At the ML-r²SCAN level, Y2Ir2Ag (space group Immm, orthorhombic) shows a predicted band gap of 0.0 eV.